TiV4Ru5 (Pnma), v_V migration, path: the easiest
functional: ML-r2SCAN on a learned potential's paths
migration barrier: 1.59 eV

KC2PO4N4H6 (Fdd2), V_K migration, ion charge: 2, path: the easiest
functional: ML-r2SCAN on a learned potential's paths
migration barrier: 0.90 eV

fluoralforsite (Ba5(PO4)3F), V_F migration, ion charge: -1, path: the easiest
functional: ML-r2SCAN on a learned potential's paths
migration barrier: 0.49 eV

BaNiS2 (Cmcm), diffusion of interstitial sulfur, ion charge: -2, path: the easiest
functional: ML-r2SCAN+U on a learned potential's paths
migration barrier: 0.76 eV

BaSrTaNbO7 (F-43m), Ba migration by the interstitial mechanism, charge: 2, path: the easiest
functional: ML-r2SCAN on a learned potential's paths
migration barrier: 0.61 eV

Sr14Hf3Tc2O24 (R-3c), Sr migration by the vacancy mechanism, charge: 2, path: the easiest
functional: ML-HSE06 on a learned potential's paths
migration barrier: 1.34 eV

Ca2CdSb2 (Ibam), Cd migration by the vacancy mechanism, charge: 2, path: the easiest
functional: ML-HSE06 on a learned potential's paths
migration barrier: 0.89 eV

As2Te3 (Pnma), V_As migration, ion charge: 2, path: the easiest
functional: ML-r2SCAN on a learned potential's paths
migration barrier: 0.83 eV

CdAl4O7 (C2/c), V_Cd migration, ion charge: 2, path: the easiest
functional: ML-r2SCAN on a learned potential's paths
migration barrier: 2.15 eV

Sr2Ti7O16 (R-3), O migration by the vacancy mechanism, charge: -2, path: the easiest
functional: ML-r2SCAN on a learned potential's paths
migration barrier: 0.90 eV

Pd4InAl (P4/nmm), V_Pd migration, path: the easiest
functional: ML-r2SCAN on a learned potential's paths
migration barrier: 0.89 eV

MnIn3O8 (P-1), V_O migration, ion charge: -2, path: the easiest
functional: ML-HSE06 on a learned potential's paths
migration barrier: 0.82 eV